Crystal & Method & Remark & V$_t$ shift [V] \\
\hline
amorphous SiO$_2$/HfO$_2$ interface modified by an oxide layer of 50 at.% Nd and 50 at.% Sn on a cation basis & ML-r2SCAN & a learned potential made the glass; this method failed a lab check; the HfO2 is largely crystalline & -0.314 \\
amorphous SiO2/HfO2 with an oxide layer of 75% Lu and 25% Mg & ML-r2SCAN & a learned potential made the glass; this method failed a lab check; the HfO2 is largely crystalline & -0.264 \\
amorphous SiO2/HfO2 with an oxide layer of 75% Lu and 25% Mo & ML-r2SCAN & a learned potential made the glass; this method failed a lab check; the HfO2 is largely crystalline & -0.153 \\
amorphous SiO$_2$/HfO$_2$ interface modified by an oxide layer of 75 at.% Nb and 25 at.% P on a cation basis & ML-r2SCAN & a learned potential made the glass; this method failed a lab check; the HfO2 is largely crystalline & -0.325 \\
amorphous SiO2/HfO2 with an oxide layer of 50% Tc and 50% Y, at 3.6×10¹⁴ cations/cm² & ML-r2SCAN & a learned potential made the glass; this method failed a lab check; the HfO2 is largely crystalline & -0.296 \\
amorphous SiO$_2$/HfO$_2$ interface modified by an oxide layer of 75 at.% Ba and 25 at.% C on a cation basis & ML-r2SCAN & a learned potential made the glass; this method failed a lab check; the HfO2 is largely crystalline & -1.288 \\
amorphous SiO2/HfO2 with an oxide layer of 75% C and 25% La & ML-r2SCAN & a learned potential made the glass; this method failed a lab check; the HfO2 is largely crystalline & -0.660 \\
amorphous SiO$_2$/HfO$_2$ interface modified by an oxide layer of 50 at.% In and 50 at.% Rb on a cation basis & ML-r2SCAN & a learned potential made the glass; this method failed a lab check; the HfO2 is largely crystalline & -1.204 \\
amorphous SiO$_2$/HfO$_2$ interface modified by an oxide layer of 75 at.% U and 25 at.% Be on a cation basis & ML-r2SCAN & a learned potential made the glass; this method failed a lab check; the HfO2 is largely crystalline & -0.142 \\
amorphous SiO$_2$/HfO$_2$ interface modified by an oxide layer of 75 at.% Ga and 25 at.% Ce on a cation basis & ML-r2SCAN & a learned potential made the glass; this method failed a lab check; the HfO2 is largely crystalline & -0.109 \\
amorphous SiO2/HfO2 with an oxide layer of 75% Po and 25% In & ML-r2SCAN & a learned potential made the glass; this method failed a lab check; the HfO2 is largely crystalline & -0.718 \\
amorphous SiO$_2$/HfO$_2$ interface modified by an oxide layer of 50 at.% Dy and 50 at.% Te on a cation basis & ML-r2SCAN & a learned potential made the glass; this method failed a lab check; the HfO2 is largely crystalline & -0.483 \\